We used a machine-learned model to estimate what the named method would give for every value below; these are not calculations or measurements. Some random noise has been added.

Note on interstitial Ag next to interstitial Cl in diamond-cubic Ge (Fd-3m): binding energy (positive if they attract) (between neutral defects) with ML-predicted HSE06 is 1.1 eV.
For an overlayer of Bi(0001) on Al-terminated 211 MAX-structured Nb₂AlC(0001) with 1.57 ML of H at the buried interface (remark: not checked against measurements), the ML-predicted r2SCAN work of separation after relaxation is about 0.50 J/m^2.
In the case of a single F interstitial at the plane of contact between HfOs and Si(110) (remark: an idealized interface), the interfacial dopant segregation energy from ML-predicted r2SCAN is -1.3 eV.
The ML-predicted r²SCAN+rVV10 result for the relaxed film-substrate work of separation of the interface between Mo(110) and matlockite-structured LaOCl(001) containing a sheet density of 4.8e14 N atoms per cm² (remark: this method failed a lab check: a work of adhesion's change between two substrates) is 0.78 J/m^2.
For RuAl(110) in contact with CrB-structured TaB(111) across an interface containing an amount of Mn equivalent to 0.81 ML (remark: this method has passed no lab check, and failed one on pairs that react), the ML-predicted r²SCAN+rVV10 relaxed film-substrate work of separation is 4.6 J/m^2.
In the ML-predicted HSE06 description of the Si–Mn complex (Si_Se–Mn_i) in zinc-blende ZnSe (F-43m, No. 216), the pair binding energy for neutral pair from neutral constituents (> 0 is attractive) is 3.7 eV.
The entry for Bi(0001) deposited over an amount of N equivalent to 2.12 ML on anti-CdI2-structured Ta₂C(011̄2) (remark: not checked against measurements) records the ML-predicted r2SCAN work of separation (relaxed, with the impurity staying on whichever surface gives the lower energy) as 0.1 J/m^2.
In the case of Cu(111) bonded to M′-fergusonite-structured YTaO₄(010) with Al at a coverage of 0.40 ML in between (remark: this method failed a lab check: a work of adhesion's change between two substrates), the relaxed separation work from ML-predicted r²SCAN+rVV10 is 1.21 J/m^2.
The entry for Zn at a site normally held by Si located at the Si(111)/Rh₂Si (Co2Si type) boundary (remark: an idealized interface) records the ML-predicted r2SCAN bulk-to-interface transfer energy (dopant energy at the best interface site minus that in the semiconductor) as -2.31 eV.
If you need the E_bind for neutral defects (isolated defects minus complex) for interstitial niobium paired with manganese at a substitutional site (Nb_i–Mn_Ge) in α-Ge, ML-predicted HSE06 gives 2.8 eV.
According to ML-predicted HSE06, the pair binding energy (neutral defects, energy released on pairing) for the Br_Se-H_Se associate in zinc selenide equals about 1.63 eV.
In the ML-predicted HSE06 description of the complex formed by a Ca-on-In substitution and interstitial vanadium in ZB InP, the pairing energy (neutral defects, energy released on pairing) is 2.3 eV.
In the case of the SrSi/Si(110) interface with an extra F atom between lattice sites (remark: an idealized interface), the segregation energy (dopant energy at the best interface site minus that inside the semiconductor) from ML-predicted r2SCAN is -3.0 eV.
